Task: estimate the ML-r²SCAN result for the W-Cu-Co compound WCuCo2 (I4/mmm).
Answer: D(E_F) with spin-orbit interaction 0.45 per eV per atom

Task: estimate the ML-r²SCAN result for Mg2CuAg (P4/mmm).
Answer: D(E_F) with spin-orbit interaction 0.28 per eV per atom

Task: estimate the ML-r²SCAN result for KYbMg2O6F (I-4m2).
Answer: D(E_F) with spin-orbit interaction 0.46 per eV per atom

Q: What does ML-r²SCAN give for the La-Zn-Pt-Rh compound La4ZnPtRh6 (Pmm2)?
A: The D(E_F) with spin-orbit interaction is 0.46 per eV per atom.